# Neural-network predictions for possibly hypothetical materials

a-GeSbSe (atomic ratio Ge:Sb:Se = 14:14:72) | ML-r2SCAN (remark: a learned potential made the glass) | ε(0): 12